Within ML-DFT-r2SCAN, the (11-21) face of CsRbSn2P2 (space group P3m1) is found to have an ionization energy of 2.85 eV.

The (100) face of Sc3InB (space group Pnma) was studied in ML-r²SCAN+rVV10, where its WF equals 3.05 eV.